Estimates, from a fitted model

Columns: ML-estimated fundamental gap [electron volts]; ML-estimated formation enthalpy per atom [eV/atom]; ML-estimated thermal conductivity λ [W/(cm K)]; ML-estimated low-frequency dielectric constant
AgCd3PO6: 2.98 -1.63 0.0208 10.8
In0.03Si0.97: 0.95 0.00 0.274 12.2
Sr9Nd3Sb3WO24: 3.84 -2.95 0.0141 19.2
Na1.6915Ag0.2985Te: 2.41 -0.94 0.0099 9.2
BiOBr0.74F0.26: 2.82 -1.38 0.0091 46.9
TlAl0.8Ga0.2S2: 2.70 -0.95 0.0065 23.4
Li1.95Cu0.05In2GeSe6 [Cc]: 2.20 -0.79 0.0164 9.8
Y0.6Bi2.4IO4 [C2/c]: 2.05 -1.69 0.0108 30.0
HoTeFO3 [Pnma]: 4.19 -2.69 0.0153 10.8
In1.22Ga0.78MgSe4: 2.50 -0.91 0.0178 9.5
Sr2CaN2 [P-3m1]: 1.90 -0.80 0.0245 21.0
InSb0.15As0.85: 0.25 -0.26 0.078 15.7
Ba6Se5O: 3.09 -2.38 0.0186 13.2
S1.8W16.2O49: 2.77 -2.11 0.0396 37.9
InRbO2: 3.63 -1.82 0.0419 11.1
In3Mg10Ca5N13: 2.64 -0.88 0.0480 17.4
Fe0.8Zn0.2S: 1.19 -0.64 0.0408 12.5
BiRb2KCl6: 3.28 -1.75 0.0051 9.2
GaAs0.86P0.14: 1.57 -0.44 0.121 12.8
BaLi2Ge0.9Si0.1S4: 3.65 -1.48 0.0193 9.7
Na0.5K0.5AsS2: 2.30 -0.70 0.0119 12.1
K2SnAs0.5P1.5Se4: 1.77 -0.66 0.0065 13.1
CoS0.6O0.4: 1.09 -0.72 0.056 14.1
K2OSe3: 1.98 -0.88 0.0075 8.3
Co0.9Mg0.1O: 2.97 -1.46 0.061 15.0
Mo2SeBr2: 1.56 -0.67 0.0171 9.0
LiGd0.09B2.91H11N: 6.62 -0.25 0.0267 4.66
PrK3Sb2: 0.89 -0.76 0.0097 14.2
InTbBa2Se5: 2.26 -1.84 0.0072 15.1
Li2H6PtO6: 3.04 -1.25 0.0208 8.2
Cu1.92O0.78N0.09V0.21: 1.55 -0.55 0.0163 13.0
Cs2HgSe2K4O2: 2.09 -1.28 0.0063 9.3